Machine-learning estimates, not calculations

When chalcopyrite AgGaTe$_2$(110) covered by orthorhombic TiSi(110) is calculated with estimated r2SCAN+rVV10 (remark: this method failed a lab check: work of separation), the work of separation W$_{sep}$ is 1.1 J m⁻².